1. KBaPrWO6 (F-43m, No. 216): ML-r2SCAN meta-GGA (remark: 4f levels left out) predicted least direct gap slope with log volume -2.30 eV
2. KAlSn2F8 (P21, No. 4): ML-r2SCAN meta-GGA predicted least direct gap slope with log volume 1.73 eV
3. NaCdAlF6 (Pnma, No. 62): ML-r2SCAN meta-GGA predicted least direct gap slope with log volume -3.08 eV
4. NaAuF4 (sodium tetrafluoroaurate) (C2/c, No. 15): ML-r2SCAN+rVV10 predicted least direct gap slope with log volume 0.76 eV
5. LiLaMgWO6 (C2/m): ML-r2SCAN meta-GGA predicted least direct gap slope with log volume -1.13 eV
6. Hf(BH4)4 (P-43m, No. 215): ML-r2SCAN+rVV10 predicted least direct gap slope with log volume 2.54 eV
7. TlBiTe2 (thallium bismuth telluride) (R-3m, No. 166): ML-r2SCAN+rVV10 predicted least direct gap slope with log volume 3.10 eV
8. Ag8Bi7ScF32 (I4/mmm, No. 139): ML-r2SCAN meta-GGA predicted least direct gap slope with log volume 1.65 eV